Values estimated by a neural network for possibly hypothetical materials (not simulated directly).

| formula | symmetry | system | functional | remark | result |
|---|---|---|---|---|---|
| Fm-3m HoS(100) on P-3m1 Pr2O2S(0001) | - | - | ML-r2SCAN+rVV10 with HSE06 band edges | this method failed a lab check; 4f levels left out | n-type SBH 0.37 eV |
| hafnium disulfide monolayer in contact with PdBi2 | - | - | ML-r2SCAN+rVV10 with HSE06 band edges | this method failed a lab check | n-type SBH 0.24 eV |
| BeGa4ThN6 | Cm | - | ML-PBEsol | without LO-TO splitting | highest-frequency Γ mode without LO–TO splitting 745 cm-1 |
| SnTiO3 (tin titanium oxide) | #99 | oxygen-site vacancy | ML-DD-RSH-CAM | further charges may be stable | ε(+/0) − Ev 2.28 eV |
| yttrium oxytelluride (Y2O2Te) | #139 | cadmium replacing tellurium, growth conditions most conducive to defect formation | ML-r2SCAN with HSE06 band edges | further charges may be stable | defect formation energy at mid-gap 1.05 eV |
| intermetallic DyZnIn | #194 | - | ML-r2SCAN | - | bulk modulus 73 GPa |
| monolayer ZrSe3 on Pb(100) | - | - | ML-r2SCAN+rVV10 with HSE06 band edges | this method failed a lab check | n-type SBH 0.41 eV |
| Mn3InGaSO10 | #9 | - | ML-r2SCAN+U | - | ΔHf -1.93 eV per atom |
| BaSn0.5Ge0.5O3/LaAl0.5Sc0.5O3 on PrScO3(001) | - | - | an ML model of a dielectric-dependent hybrid+SOC | this method failed a lab check | CBO (LaAl0.5Sc0.5O3 − BaSn0.5Ge0.5O3) 3.95 eV |
| Tl2HfCl4F2 | #12 | - | ML-r2SCAN+rVV10 | - | ΔHf -2.31 eV per atom |
| B solute in hcp Co at 750 K | - | - | ML-r2SCAN | - | ΔG_seg (bulk → GB) -1.28 eV |
| Cs3Mn3Tl3Cu2Cl16 | #4 | - | ML-r2SCAN+U+rVV10 | - | electron effective mass 5.4 m_e |
| calcium orthostannate (Ca2SnO4) | #55 | - | ML-r2SCAN+rVV10, quasi-harmonic to first order | - | αV/3 at 300 K (r2SCAN) 9.4 ppm/K |
| Pm3TlC (promethium thallium carbide) | #221 | (211)-oriented surface | ML-r2SCAN | - | work function Φ 2.51 eV |
| junction between In0.6875Al0.3125As0.5625Sb0.4375 and AlGaSb (Al fraction 0.6875), coherently strained to (001)-oriented GaSb | - | - | ML-HSE06+SOC | this method failed a lab check | CBO (Al0.6875Ga0.3125Sb − In0.6875Al0.3125As0.5625Sb0.4375) 0.80 eV |
| CaSc2CO6 | #146 | antisite scandium on the carbon sublattice | ML-HSE06 | further charges may be stable | ε(0/-) − Ev 1.01 eV |